A machine-learned model estimated all of the following values to approximate the stated functional; they are not calculations or measurements. Some random noise has been added.

Result for one F atom in an interstitial position at the diplatinum silicide/SiGe(110) interface (remark: an idealized interface), ML-predicted DFT (r2SCAN) level, segregation energy (best interface site versus semiconductor bulk, negative values favour pile-up): about -0.09 eV.
We report the ML-predicted DFT (r2SCAN) separation energy per unit area (after relaxation, impurity kept on the side that minimizes the energy) for CuAu(101) in contact with cuprous oxide (111) (cuprite type) across an interface containing H at a dose of 4.3e14 cm^-2 (remark: not checked against measurements) as 0.99 J/m2.
For the binding energy (positive if they attract) (between neutral defects) of a defect pair of substitutional Te and a Na interstitial defect in Si-I, ML-predicted hybrid DFT (HSE06) yields 0.53 eV.
For reference, the ML-predicted hybrid DFT (HSE06) E_b (neutral defects, energy released on pairing) for Ge on Sr's site next to Hf on Ti's site in tetragonal SrTiO3 (I4/mcm) is 0.53 eV.
Density functional theory with ML-predicted hybrid DFT (HSE06) puts the binding energy of the complex for neutral pair from neutral constituents (positive = bound) for the Al$_{\mathrm{Ge}}$–Hf$_{\mathrm{Ge}}$ center in diamond-cubic germanium (#227) at -0.33 eV.
